Compound	Symmetry	Method	Shear modulus μ [GPa]
CrAg2Se4 (chromium silver selenide)	C2, No. 5	ML-DFT (r2SCAN)	7.7
NiFeSiO4	Pnma, No. 62	ML-r2SCAN+U	63
CrPt3Si2 (chromium platinum silicide)	I-42d, No. 122	ML-DFT (r2SCAN)	64
C6H10N18O2	P-1	ML-r2SCAN+rVV10	9.4
Cs3LiAg2W3Se12	Cmmm, No. 65	ML-r2SCAN+rVV10	7.6
Pd5As3	Pnma	ML-r2SCAN+rVV10	25.7
CaInGaO4 (calcium indium gallium oxide)	Pnma, No. 62	ML-DFT (r2SCAN)	63
BaTb2Zr3Ir3	P-3m1	ML-DFT (r2SCAN)	24.0